ML-DFT (r2SCAN) predicts that rhombohedral CaY$_2$Ti$_5$VN$_6$ [R$\bar{3}$m, rhombohedral] has a plasma frequency of 2.4 eV.

ML-DFT (r2SCAN) predicts that the cubic Zr$_3$Ni (321) surface [Pm$\bar{3}$n, cubic] has a workfunction of 3.5 eV.

ML-r2SCAN+U and HSE06 predicts that rhombohedral RbNiAsO$_4$ [R$\bar{3}$, rhombohedral] has an ε$_s$ of 6.5.

ML-r2SCAN+rVV10 with HSE06 band edges predicts that tin dioxide (100) on top of aluminum arsenate (01$\bar{1}$2) has a VBO (SnO$_2$ relative to AlAsO$_4$) of 0.5 eV.

an ML model of a learned potential predicts that amorphous Si$_{19.6}$Sc$_{12.6}$Mg$_{4.8}$O$_{63}$ has a density of 2.8 g/cm3.

ML-hybrid DFT (HSE06) predicts that NaNdS2 [R-3m] has an electronic part of the relative permittivity (ε$_{el}$) of 4.8.

ML-DFT (r2SCAN) gives tetragonal CuRh$_2$ [I4$_1$/amd, tetragonal] a plasma frequency of 4.8 eV.

ML-r2SCAN+rVV10 gives monoclinic BaRaHgO$_2$Br$_2$ [Cm, monoclinic] a CBM effective mass of 0.5 mₑ.

ML-DFT (r2SCAN) gives orthorhombic Li$_4$La$_3$Ir$_4$ [Immm, orthorhombic] an estimated band-gap energy of 0.0 eV.

ML-DFT (r2SCAN) gives LiPt5Cu3 [Pmmm] a modulus of elasticity in shear of 70 GPa.

ML-DFT (r2SCAN) predicts that rhombohedral Sc$_4$Tl$_2$O$_9$ [R$\bar{3}$, rhombohedral] has a r2SCAN-calculated ε$_{inf}$ of 5.0.

ML-r2SCAN+rVV10 predicts that the monoclinic Ag$_2$PbSnTe$_3$S (22$\bar{1}$) surface [Cm, monoclinic] has a surface energy σ of 0.4 J/m2.

ML-DFT (r2SCAN) gives sillenite Bi$_{12}$GeO$_{20}$ (at 300 K) an isotopically pure κ$_{ph}$ of 1.0 W m-1 K-1.

ML-DFT (r2SCAN) gives an amorphous SiO$_2$–HfO$_2$ dielectric stack whose La–V–O interlayer contains 10.9×10¹⁴ cations per square centimetre (50% La and 50% V) (remark: a learned potential made the glass; this method failed a lab check; the HfO2 is largely crystalline) a Vth change of -0.39 V.

ML-r2SCAN+rVV10 predicts that copper indium sulfide (110) covered by MgAg(100) (remark: this method failed a lab check) has an interface separation energy of 1.4 J/m2.

ML-r2SCAN+rVV10 on a learned potential's paths predicts that migration of the gallium interstitial in rhombohedral BaGa$_2$Sb$_2$ [R$\bar{3}$m, rhombohedral] (path: the easiest) has a migration energy of 0.5 eV.

ML-DFT (r2SCAN) predicts that Nb2W2Ni [I4/mmm] has an estimated band-gap energy of 0.0 eV.

ML-r2SCAN+U and HSE06 gives orthorhombic ScAlGeO$_4$ [Imma, orthorhombic] an ε$_s$ of 20.

ML-DFT (r2SCAN) predicts that the orthorhombic CuHf$_6$N$_4$ (112) surface [Cmcm, orthorhombic] has a workfunction of 3.4 eV.

ML-r2SCAN+rVV10 predicts that amorphous Hf58Fe42 oxide (remark: a learned potential made the glass) has an elastic modulus (E) of 128 GPa.

ML-DFT (r2SCAN) gives tetragonal Te$_4$Ir$_3$Ga [P4/mmm, tetragonal] an estimated band-gap energy of 0.0 eV.

ML-DFT (r2SCAN) predicts that orthorhombic Ra$_2$Be$_2$MoWO$_{10}$ [Pna2$_1$, orthorhombic] (at 300 K) has an isotopically pure κ$_{ph}$ of 1.6 W m-1 K-1.

ML-DFT (r2SCAN) gives monoclinic PTeSe$_3$ [P2$_1$/m, monoclinic] an electrical resistivity at 300 K of 110 μΩ-cm.

ML-DFT (r2SCAN) predicts that largely disordered TlGa on a-Al$_2$O$_3$ (remark: a learned potential made the glass; this method failed a lab check) has an effective work function of 3.8 eV.